formula  symmetry  theory  remark  result
NiRh2W3Au2  C2/m  ML-r2SCAN meta-GGA  -  resistivity times mean free path along worst axis 23.4 ×10⁻¹⁶ Ω m²
Ti3Rh5 on top of SiGe(110)  -  ML-r2SCAN with HSE06 band edges  this method failed a lab check  hole barrier 0.30 eV